Surrogate-model predictions

{"formula": "R-3m Ti8C5(01-12) on Fm-3m CoO(100)", "xc": "estimated r2SCAN+rVV10", "remark": "this method failed a lab check: work of separation", "separation work [J/m^2]": 3.28}
{"formula": "Fm-3m Cu(111) on R-3m NaErS2(10-14)", "xc": "estimated r2SCAN+rVV10", "remark": "this method failed a lab check: work of separation", "separation work [J/m^2]": 1.09}
{"formula": "orthorhombic YGe3(010) grown on tetragonal Nb3B2(100)", "xc": "estimated r2SCAN+rVV10", "separation work [J/m^2]": 3.74}
{"formula": "CsCl-type TmTl(110) grown on half-Heusler TaRuSb(110)", "xc": "estimated r2SCAN+rVV10", "remark": "this method failed a lab check: work of separation", "separation work [J/m^2]": 2.66}
{"formula": "tetragonal SrNb4O6(001) grown on orthorhombic bismuth indate (110)", "xc": "estimated r2SCAN+rVV10", "remark": "this method failed a lab check: work of separation", "separation work [J/m^2]": 1.15}
{"formula": "hexagonal titanium(0001) grown on hexagonal BaAgSb(10-10)", "xc": "estimated r2SCAN+rVV10", "remark": "this method failed a lab check: work of separation", "separation work [J/m^2]": 1.53}
{"formula": "tetragonal Hf2Ge(112) grown on trigonal platinum diselenide (0001)", "xc": "estimated r2SCAN+rVV10", "separation work [J/m^2]": 2.08}
{"formula": "cubic ZrRu(111) grown on rhombohedral alumina(0001)", "xc": "estimated r2SCAN+rVV10", "remark": "this method failed a lab check: work of separation", "separation work [J/m^2]": 3.42}
{"formula": "cubic ZrIr3(111) grown on rhombohedral ferric oxide (01-12)", "xc": "estimated r2SCAN+rVV10", "remark": "this method failed a lab check: work of separation", "separation work [J/m^2]": 2.43}
{"formula": "P63/mmc Re(10-10) on I4/m Nb4N5(100)", "xc": "estimated r2SCAN+rVV10", "separation work [J/m^2]": 3.18}
{"formula": "B2 HoRh(110) grown on cubic V3Sb(110)", "xc": "estimated r2SCAN+rVV10", "separation work [J/m^2]": 3.99}
{"formula": "tin(100) on germanium dioxide (110) (rutile type)", "xc": "estimated r2SCAN+rVV10", "remark": "this method failed a lab check: a work of adhesion's change between two substrates", "ideal work of separation (W_sep) [J/m^2]": 0.74}
{"formula": "P6/mmm LaZn5(0001) on Pm-3m HfRu(100)", "xc": "estimated r2SCAN+rVV10", "separation work [J/m^2]": 3.73}
{"formula": "rhombohedral SrSn2As2(0001) grown on rhombohedral RbSmSe2(0001)", "xc": "estimated r2SCAN+rVV10", "remark": "this method failed a lab check: work of separation", "separation work [J/m^2]": 0.27}
{"formula": "cubic MgAu(100) grown on hexagonal YCu5(10-10)", "xc": "estimated r2SCAN+rVV10", "separation work [J/m^2]": 2.8}
{"formula": "tetragonal Ag2BaGeS4(001) grown on scheelite-type hafnium germanate (001)", "xc": "estimated r2SCAN+rVV10", "separation work [J/m^2]": 0.5}
{"formula": "orthorhombic iridium monosilicide (011) grown on cubic LaRu2(100)", "xc": "estimated r2SCAN+rVV10", "separation work [J/m^2]": 3.55}
{"formula": "cerium(001) on Mo-terminated A15-structured trimolybdenum silicide (001)", "xc": "estimated r2SCAN+rVV10", "remark": "this method has passed no lab check, and failed one on pairs that react", "ideal work of separation (W_sep) [J/m^2]": 3.45}
{"formula": "tetragonal CoPt(100) grown on D022 NbGa3(001)", "xc": "estimated r2SCAN+rVV10", "separation work [J/m^2]": 4.06}
{"formula": "cubic PtAl(111) grown on hexagonal rhenium(0001)", "xc": "estimated r2SCAN+rVV10", "separation work [J/m^2]": 3.71}
{"formula": "cubic iridium(100) grown on orthorhombic hafnium disilicide (021)", "xc": "estimated r2SCAN+rVV10", "separation work [J/m^2]": 5.2}
{"formula": "cubic TiRu(100) grown on B27-TiB(001)", "xc": "estimated r2SCAN+rVV10", "separation work [J/m^2]": 6.25}
{"formula": "orthorhombic chrome carbide (001) grown on rhombohedral yttrium oxyfluoride (0001)", "xc": "estimated r2SCAN+rVV10", "remark": "this method failed a lab check: work of separation", "separation work [J/m^2]": 0.68}
{"formula": "L21 Co2FeGa(100) grown on hexagonal tungsten carbide (10-10)", "xc": "estimated r2SCAN+rVV10", "separation work [J/m^2]": 5.26}